# Predictions of a model fitted to DFT for known or invented materials

ML-DFT-r2SCAN predicts that triclinic Te13Pu2 (P-1, No. 2) has a Fermi-surface rms average of vF of 2.29 ×10⁵ m/s.

ML-DFT-r2SCAN gives trigonal V4Co2Ag3 (P-3m1, No. 164) a Fermi-surface rms average of vF of 2.67 ×10⁵ m/s.

ML-DFT-r2SCAN predicts that YbNiGa5 (P4/mmm) has a Fermi-surface rms average of vF of 6.79 ×10⁵ m/s.

ML-DFT-r2SCAN predicts that monoclinic K4Au8Ga (C2/m, No. 12) has a Fermi-surface rms average of vF of 6.80 ×10⁵ m/s.

ML-DFT-r2SCAN predicts that tetragonal AsVGa2 (P4/mmm, No. 123) has a Fermi-surface rms average of vF of 4.30 ×10⁵ m/s.

ML-DFT-r2SCAN predicts that tetragonal SrRhZnSn2 (P4/nmm, No. 129) has a Fermi-surface rms average of vF of 6.83 ×10⁵ m/s.

ML-DFT-r2SCAN gives monoclinic IrZn2Pt6 (C2/m, No. 12) a Fermi-surface rms average of vF of 3.08 ×10⁵ m/s.

ML-r²SCAN+rVV10 predicts that tetragonal CaLaIF (P4/mmm, No. 123) has a Fermi-surface rms average of vF of 4.07 ×10⁵ m/s.

ML-r²SCAN+rVV10 gives orthorhombic Cu4PSe4 (Pmmn, No. 59) a Fermi-surface rms average of vF of 3.85 ×10⁵ m/s.

ML-r²SCAN+rVV10 predicts that hexagonal SnSe (P63mc, No. 186) has a Fermi-surface rms average of vF of 3.30 ×10⁵ m/s.

ML-DFT-r2SCAN predicts that tetragonal Ba8ScZnAu2 (P-42m, No. 111) has a Fermi-surface rms average of vF of 2.09 ×10⁵ m/s.

ML-DFT-r2SCAN gives orthorhombic Co2TiSn (Cmcm, No. 63) a Fermi-surface rms average of vF of 3.23 ×10⁵ m/s.

ML-DFT-r2SCAN gives TiIrAl4 (Cmcm) a Fermi-surface rms average of vF of 4.34 ×10⁵ m/s.

ML-DFT-r2SCAN gives tetragonal ScAlCoNi8Sn (I-42m, No. 121) a Fermi-surface rms average of vF of 2.48 ×10⁵ m/s.

ML-DFT-r2SCAN predicts that triclinic Zr3PtAu (P1, No. 1) has a Fermi-surface rms average of vF of 2.16 ×10⁵ m/s.

ML-DFT-r2SCAN gives tetragonal Hf3Mn4MoFe8 (I-4m2, No. 119) a Fermi-surface rms average of vF of 2.03 ×10⁵ m/s.